Estimates, from a fitted model

# ML-estimated Debye temperature Θ_D [kelvin]; ML-estimated bulk modulus [gigapascals]
Rb₂Cr₃Sb₃ (rubidium chromium antimonide) 162, 28
V0.02Nb0.98 270, 170
NbSeO 259, 60
InNiSm 238, 80
B₁.₂Bi₀.₈O₃ 330, 53
Ba21Mn4Bi18 (C2/c) 137, 30
TiNi₄B (titanium nickel boride) 506, 220
NbSb₂Fe₂O 294, 100
Nb₂IrC (niobium iridium carbide) (P6₃/mmc) 381, 270
Sb₁.₅As₀.₅ 213, 42
LaGe3P 302, 80
CeCr₄Ga₁₂ intermetallic 340, 100
Ca4MgSc 262, 26
Ba₄Rh₃O₁₀ (barium rhodium oxide) 305, 110
PbSiSe₃ 170, 32
Sr₂Cr₂.₇Ta₀.₃V₂O₂ (I4/mmm) 350, 100
Fe1.05S0.03Te0.97 193, 34
Nb₀.₈Zr₀.₂ intermetallic 237, 150
Sn₂CdSbP₁₄ 306, 40
CoNiVSi (cobalt nickel vanadium silicide) 391, 210
BaPd₂Al₉ intermetallic 387, 80
Pr7Mn4Al11Co3 289, 74
GdNi₄P₂ (gadolinium nickel phosphide) 396, 160
Sb₀.₅PN₀.₅ 289, 50